Machine-learning estimates, not calculations

Formula  Symmetry  System  Theory  Remark  Transition level ε(−3/−1) measured from the VBM [eV]
monoclinic HfO2  P21/c  In on Hf's site next to interstitial O  surrogate HSE06  shallow levels aren't counted  2.7